ML estimates for known or invented materials

amorphous Si40Ta31Dy29 oxynitride with 40% N; ML-r2SCAN (remark: a learned potential made the glass); formation energy -2.3 eV per atom
Ag9Sc2La in P4/mmm; ML-r2SCAN; bare plasma frequency ωpl 4.1 eV
ZrU2Rb2S6 in C2/m; ML-r²SCAN+rVV10; K0 41 GPa
LuHf3Al3PtAu in Imma; ML-r2SCAN; modulus of elasticity in shear 80 GPa
Al5Te6(111) slab in C2/m; ML-r²SCAN+rVV10; E_vac − EF 4.3 eV
MnTh2(211) slab in I4/mcm; ML-r2SCAN; surface formation energy 1.2 J/m²
K2Sn2O3 in Pnma; ML-HSE06 (remark: without LO-TO splitting); highest Γ-point phonon frequency 693 cm-1
Ca2LaGa4 in Immm; ML-r2SCAN; K0 51 GPa
ordered Rb2.5Li0.5Sb(10-10) slab in P63/mmc, from the bulk band edges; ML-HSE06; ionisation energy 2.3 eV
P-3m1 ZrTe2 (0001)/R-3c Ga2O3 (10-11); ML-r²SCAN+rVV10 (remark: this method failed a lab check); work of separation 0.3 J/m²
Fd-3m SrPd2 (110)/F-43m InSb (110); ML-r²SCAN+rVV10 (remark: this method failed a lab check); work of separation 1.9 J/m²
TiSe on a SiGe (100) substrate; ML-r2SCAN; interface energy E_int 1.1 J/m²
P6/mmm VB2(10-12) on Pm-3m LaAlO3(110); ML-r²SCAN+rVV10 with HSE06 band edges (remark: this method failed a lab check); ΦBn 1.0 eV
Ge0.875Sn0.125/Al0.4375Ga0.5625As0.75P0.25 on GaAs(110); ML-HSE06 + spin-orbit coupling (remark: this method failed a lab check); barrier height for electrons going from Ge0.875Sn0.125 to Al0.4375Ga0.5625As0.75P0.25 0.5 eV
Ta8W in I4/mmm, (101) surface; ML-RPBE; H adsorption energy (RPBE) -0.8 eV
Cd2BiAg3O6 in C2/m, neutral bismuth vacancy, in the bismuth-rich limit; ML-r2SCAN; defect formation energy 8.1 eV